Compound; Symmetry; Functional; ρλ [×10⁻¹⁶ Ω m²]
Sc18Al2V4Cu5Ni6; No. 143; ML-r²SCAN; 44
Hf4AlSbN2; No. 187; ML-r²SCAN; 15
Ta3Cr8Si8; Pnma; ML-r²SCAN; 36
Hf6Zr3Ti3Ir4; No. 63; ML-r²SCAN; 20
Fe3Al2Pt3; Immm; ML-r²SCAN; 12
YCu6Ga6; No. 71; ML-r²SCAN; 15
NbIrZn; P-62m; ML-r²SCAN; 13
BaIn2; No. 164; ML-r²SCAN; 119